Surrogate-model predictions

When iron(110) bonded to titanium monosilicide (210) is calculated with ML-estimated r2SCAN+rVV10 (remark: this method has passed no lab check, and failed one on pairs that react), the ideal work of separation is 4.08 J/m2.